# Properties predicted by machine learning for materials that may not exist (not first-principles results)

Within ML-HSE06 + spin-orbit coupling, the junction between In₀.₂₅Al₀.₆₂₅Ga₀.₁₂₅As₀.₆₂₅P₀.₃₇₅ and In₀.₈₇₅Ga₀.₁₂₅As₀.₃₇₅P₀.₆₂₅ (substrate: In₀.₂₅Al₀.₇₅As(001)) (remark: this method failed a lab check) is found to have a hole barrier from the first layer into the second of -0.3 eV. Within ML-HSE06 + spin-orbit coupling, the junction between In₀.₆₂₅Al₀.₃₇₅As₀.₅₆₂₅P₀.₄₃₇₅ and In₀.₄₃₇₅Al₀.₅₆₂₅As₀.₅₆₂₅P₀.₄₃₇₅ (substrate: InP(001)) (remark: this method failed a lab check) is found to have a hole barrier from the first layer into the second of 0.0 eV.